Estimates from a network trained on simulations.

Compound	Space group	Theory	Remark	Maximum zone-center phonon frequency (no LO-TO splitting) [1/cm]
Ge₂TeBr₂	P-3m1	ML-HSEsol	without LO-TO splitting	190
Zr₂Se₃S₃	Pm	ML-r2SCAN+rVV10	without LO-TO splitting	514
lutetium orthotantalate	I4₁/a	ML-r²SCAN	without LO-TO splitting	812
RbLaS₂	R-3m	ML-r2SCAN+rVV10	without LO-TO splitting	252